Surrogate-model predictions for possibly hypothetical materials (not first-principles results).

When Pnma Ca2Si(100) on P42/mnm CoGa3(111) is calculated with ML-r²SCAN+rVV10 (remark: this method failed a lab check), the interfacial work of separation is 1.84 J/m^2.
When La2O2Se(01-11) (P-3m1) with a NbB(001) (Cmcm) overlayer is calculated with ML-r²SCAN+rVV10 (remark: this method failed a lab check), the interfacial work of separation is 1.56 J/m^2.
When YNbO4(010) (C2/c) with a MgS(100) (Fm-3m) overlayer is calculated with ML-r²SCAN+rVV10 (remark: this method failed a lab check), the interfacial work of separation is 1.02 J/m^2.
We ran ML-r²SCAN+rVV10 on TiN(100) (Fm-3m) with a Sn(100) (I4_1/amd) overlayer (remark: this method failed a lab check) and found that its interfacial work of separation is 0.95 J/m^2.